Learned estimates of DFT results for known or invented materials.

According to ML-HSE06 + SOC, the junction between Al0.125Ga0.875As0.375Sb0.625 and Al0.25Ga0.75As0.5Sb0.5 on GaSb(001) (remark: this method failed a lab check) has a hole barrier from the first layer into the second of 0.10 eV.
At the ML-HSE06 + SOC level, the junction between Ga0.8125In0.1875Sb and In0.5625Ga0.4375As0.6875Sb0.3125 on GaSb(001) (remark: this method failed a lab check) shows a hole barrier from the first layer into the second of 0.34 eV.
According to ML-HSE06 + SOC, InP/In0.1875Al0.5625Ga0.25As0.4375Sb0.5625 on InP(001) (remark: this method failed a lab check) has a hole barrier from the first layer into the second of -0.74 eV.
According to ML-HSE06 + SOC, the junction between Ge0.25Si0.75 and Si0.28125Ge0.59375Sn0.125 on Ge(001) (remark: this method failed a lab check) has a hole barrier from the first layer into the second of -0.40 eV.